Machine-learning estimates, not calculations

| compound | symmetry | case | functional | remark | acceptor ionization energy (-/0) [eV] |
|---|---|---|---|---|---|
| monoclinic HfO2 | P21/c | B on Hf's site next to Ca on Hf's site | ML-estimated DFT-HSE06 | shallow levels aren't counted | 0.93 |